Estimates for ideal, clean interfaces

1. BiO2(100) (C2/c)/CdP2(110) (Pna21) interface: surrogate r2SCAN+rVV10 ideal work of separation 1.06 J m⁻²
2. ThOS(001) (P4/nmm)/BaHCl(001) (P4/nmm) interface: surrogate r2SCAN+rVV10 ideal work of separation 0.28 J m⁻²
3. Ga(001) (Cmce)/ZrSe3(001) (P21/m) interface: surrogate r2SCAN+rVV10 (remark: this method failed a lab check: work of separation) ideal work of separation 0.68 J m⁻²
4. HfGe2(010) (Cmcm)/FePd(101) (P4/mmm) interface: surrogate r2SCAN+rVV10 ideal work of separation 3.19 J m⁻²
5. TiSi2(001) (Cmcm)/Bi(0001) (R-3m) interface: surrogate r2SCAN+rVV10 ideal work of separation 0.58 J m⁻²
6. LuPd(100) (Pm-3m)/Sr(10-11) (P63/mmc) interface: surrogate r2SCAN+rVV10 ideal work of separation 1.94 J m⁻²
7. Fm-3m YH2(111) on P4/mbm Hf3Si2(110): surrogate r2SCAN+rVV10 ideal work of separation 2.39 J m⁻²
8. Pt3Si(110) (C2/m)/SiC2N4(111) (Pn-3m) interface: surrogate r2SCAN+rVV10 (remark: this method failed a lab check: work of separation) ideal work of separation 1.15 J m⁻²
9. Cr5B3(001) (I4/mcm)/C(100) (Fd-3m) interface: surrogate r2SCAN+rVV10 (remark: this method failed a lab check: work of separation) ideal work of separation 7.04 J m⁻²
10. FeS2(100) (Pa-3)/Cs2TeCl6(100) (Fm-3m) interface: surrogate r2SCAN+rVV10 ideal work of separation 0.24 J m⁻²
11. CuAu3(111) (Pm-3m)/Co2MnGa(110) (Fm-3m) interface: surrogate r2SCAN+rVV10 ideal work of separation 3.02 J m⁻²
12. Ba2ZnBi2(110) (Ibam)/RbErS2(0001) (R-3m) interface: surrogate r2SCAN+rVV10 ideal work of separation 0.61 J m⁻²
13. Ca(001) on top of Mo2C(111): surrogate r2SCAN+rVV10 (remark: this method has passed no lab check, and failed one on pairs that react) ideal work of separation 2.25 J m⁻²
14. Pt3Ge(112) (I4/mcm)/BP(110) (F-43m) interface: surrogate r2SCAN+rVV10 (remark: this method failed a lab check: work of separation) ideal work of separation 2.8 J m⁻²
15. LaGa2(0001) (P6/mmm)/NbN(10-11) (P-6m2) interface: surrogate r2SCAN+rVV10 ideal work of separation 2.73 J m⁻²
16. Ta(100) (Im-3m)/BiGaO3(001) (Pcca) interface: surrogate r2SCAN+rVV10 (remark: this method failed a lab check: work of separation) ideal work of separation 2.55 J m⁻²